Compound, Space group, Case, Method, Specific surface energy [J m-2]
Sr4PdSn, "C2/c, No. 15", (131)-oriented surface, ML-r2SCAN, 0.5
Ti2AgAl, "P4/mmm, No. 123", (102)-oriented surface, ML-r2SCAN, 1.7
Sc2Cu8InSn, "P-4m2, No. 115", (001)-oriented surface, ML-r2SCAN, 1.4
Lu3Bi3Pd8Pt18W, "P2/m, No. 10", (102)-oriented surface, ML-r2SCAN, 1.5